Estimates, from a fitted model

For each compound: ML-estimated static dielectric constant ε(0); ML-estimated linear coefficient of thermal expansion [10⁻⁶/K]
Ba4ErBi3O10, 29, 13
WTi2O6 (P42/mnm), 58, 7.6
CrTiO3, 20, 9
In0.0852Ga2.7548S4, 10, 9
La1.04Y0.96O3, 27, 10
Cu1.4Al1.6O4, 10, 7.6
BaNdGaTiO6, 39, 10
CsLa2O5, 17, 19
ZnReO3, 21, 7.2
tantalum dioxychloride (TaO2Cl), 30, 10
AgCs2F3, 7.9, 26
CdNdO3, 21, 10
ZnTa2Ba3S9, 32, 15
Ag5AsO4Te (P4/nmm), 13, 19
Ca3ZnNb2O9, 35, 11
LaBa2.9Sr0.1Nb3O12, 50, 12
Cu3Mn3Mg2GeO13, 16, 9
MgAs2, 13, 6.3
Sm0.5Nd0.5CrO3, 21, 9
ScLaBaSe4, 17, 13
Bi2Si0.47Ge0.53O5, 36, 9
YbBiO3, 30, 9
MoBi2Cr3Al3O15, 22, 7.2
molybdenum(IV) oxybromide (MoOBr2), 7.5, 19
Ti3SiO8 (Pbcn), 35, 7.8
TiEuSbS6, 34, 14
lithium magnesium germanate (Li2MgGeO4), 6.6, 12
Ba3Nd3Pb2BrO9, 24, 13
AgCrCsO4, 8, 24
GdH6S2NO11, 6.0, 18
Cu2ZnTi2I2O6, 15, 10
CaPrSbO, 22, 14